Machine-learning estimates, not calculations

ML-r2SCAN+rVV10 run on C2/m AlNbO4(001) on Pnma YCuS2(100) finished: work of separation W_sep = 0.6 J/m2
ML-r2SCAN+rVV10 run on P63/mcm Hf5Si3(10-10)/Pm-3n Nb3Sn(110) interface finished: work of separation W_sep = 5.3 J/m2
ML-r2SCAN+rVV10 run on Pm-3m NdZn(100)/P63/mmc Ru(10-11) interface finished: work of separation W_sep = 4 J/m2
ML-r2SCAN+rVV10 run on Pnma ZrGe(010)/P63/mmc Nb2AlC(0001) interface finished: work of separation W_sep = 3.8 J/m2
ML-r2SCAN+rVV10 run on Pnma MoO3(100)/Pnma Sb2S3(100) interface finished: work of separation W_sep = 0.2 J/m2
ML-r2SCAN+rVV10 run on R-3c LaAlO3(11-20) on Fm-3m NaCl(110) finished: work of separation W_sep = 0.8 J/m2
ML-r2SCAN+rVV10 run on Pm-3m ZrRu(110) on Fm-3m Au(110) finished: work of separation W_sep = 3.4 J/m2
ML-r2SCAN+rVV10 run on P-421c Pd4S(001)/R-3m Bi2Te2S(0001) interface (remark: this method failed a lab check: work of separation) finished: work of separation W_sep = 1.4 J/m2
ML-r2SCAN+rVV10 run on Im-3m Cs(110)/Pm-3m YAg(111) interface finished: work of separation W_sep = 0.8 J/m2
ML-r2SCAN+rVV10 run on P63/mmc Hf(10-10)/Fm-3m Cu(110) interface finished: work of separation W_sep = 3.6 J/m2
ML-r2SCAN+rVV10 run on Pnma FeB(001) on Pnma GdGaO3(001) (remark: this method failed a lab check: work of separation) finished: work of separation W_sep = 2.3 J/m2
ML-r2SCAN+rVV10 run on La(111) on CaZrO3(001) (orthorhombic perovskite structure) (remark: this method failed a lab check: a work of adhesion's change between two substrates) finished: work of separation W_sep = 1.4 J/m2
ML-r2SCAN+rVV10 run on Fm-3m Co2FeAl(100)/Im-3m Cr(100) interface finished: work of separation W_sep = 4.3 J/m2
ML-r2SCAN+rVV10 run on WSi-terminated W5Si3-type W5Si3(110)–Sr(001) interface (remark: this method has passed no lab check, and failed one on pairs that react) finished: work of separation W_sep = 1.9 J/m2
ML-r2SCAN+rVV10 run on Fm-3m Ca(100)/Fm-3m MgSe(100) interface (remark: this method failed a lab check: work of separation) finished: work of separation W_sep = 1 J/m2
ML-r2SCAN+rVV10 run on molybdenum disilicide-type WSi2(001)–Sb(0001) interface (remark: this method has passed no lab check, and failed one on pairs that react) finished: work of separation W_sep = 1.1 J/m2
ML-r2SCAN+rVV10 run on Pnnm CaCl2(100) on R-3m RbDyS2(11-20) finished: work of separation W_sep = 0.6 J/m2
ML-r2SCAN+rVV10 run on P4/mmm CoPt(001) on I-4 Zr3Te(100) finished: work of separation W_sep = 3.9 J/m2
ML-r2SCAN+rVV10 run on P-3m1 Ti2O(10-10)/P-31m BaSb2O6(11-20) interface (remark: this method failed a lab check: work of separation) finished: work of separation W_sep = 4.7 J/m2
ML-r2SCAN+rVV10 run on P-6m2 WN(10-10)/Fm-3m LaBi(100) interface finished: work of separation W_sep = 1.4 J/m2
ML-r2SCAN+rVV10 run on Fd-3m C(110)/I-42d AgGaTe2(110) interface finished: work of separation W_sep = 1.7 J/m2
ML-r2SCAN+rVV10 run on R-3 ZnSnF6(01-12)/R-3c CaCO3(10-14) interface finished: work of separation W_sep = 0.7 J/m2
ML-r2SCAN+rVV10 run on Fm-3m Na2O(111)/R-3m AgScO2(0001) interface finished: work of separation W_sep = 1.5 J/m2
ML-r2SCAN+rVV10 run on R-3m Sb2Te2Se(0001)/R-3c Cr2O3(0001) interface finished: work of separation W_sep = 0.5 J/m2